Output of a DFT surrogate for possibly hypothetical materials (not calculations)

monolayer ZrSe3 on Au(111) by ML-r2SCAN+rVV10 => work per unit area to rigidly separate the interface 0.87 J m-2
Cs2NaCaH5 [I4mm, #107], (100) surface plane by ML-r2SCAN+rVV10 => specific surface energy 0.34 J m-2
GaScN2 [I-42d, #122], N_i by ML-r2SCAN with HSE06 band edges (remark: further charges may be stable) => trap level Et − Ev (0/1-) 2.16 eV
LiTlGaI4Cl [Cm], at 300 K by ML-r2SCAN+rVV10 => lattice thermal conductivity κl in the absence of isotopic disorder 0.286 W/m·K